Surrogate-model predictions

formula & symmetry & system & functional & remark & result \\
\hline
beta-silicon nitride & P6$_{3}$/m & niobium-phosphorus pair (Nb$_{Si}$–P$_{Si}$) & ML-predicted DFT-HSE06 & shallow levels aren't counted & (−2/−3) defect level above the top of the valence band 5.2 eV \\
HfSiO4 & I41/amd & La on Hf's site next to Mn on Si's site & ML-DFT-HSE06 & - & pair binding energy for (La$_{Hf}$–Mn$_{Si}$)′′′ from La$_{Hf}$′ + Mn$_{Si}$′′ (> 0 is attractive) -0.53 eV \\
tetragonal zirconium silicate & I4$_{1}$/amd & yttrium diffusing interstitially, zircon-type, q = +3 & ML-DFT-HSE06 & - & migration barrier 0.81 eV \\
monoclinic IGZO & P2/m & tin-iron pair (Sn$_{In}$–Fe$_{i}$), ordered mixed crystal & surrogate DFT-HSE06 & - & pair binding energy for Fermi level at the valence band maximum (> 0 is attractive) -1.34 eV \\
C & Fd-3m & Te migration by the vacancy mechanism, diamond-cubic, on C's site, paired with a vacancy of C, charge +1 & ML-DFT-r2SCAN & - & migration barrier 10.53 eV \\
c-boron nitride & - & chlorine-copper pair (Cl$_{i}$–Cu$_{i}$) & ML-DFT-HSE06 & shallow levels aren't counted & (+1/0) defect level above the top of the valence band 3.38 eV \\
alpha-quartz silica & - & potassium-fluorine pair (K$_{Si}$–F$_{i}$) & ML-DFT-HSE06 & - & pair binding energy for (K$_{Si}$–F$_{i}$)$^{×}$ from K$_{Si}^{×}$ + F$_{i}^{×}$ (> 0 is attractive) 2.99 eV \\
hexagonal zinc oxide & P6$_{3}$mc & diffusion of the P$_{O}$-V$_{O}$ complex, wurtzite, q = +1 & surrogate DFT-r2SCAN & - & migration barrier 1.8 eV \\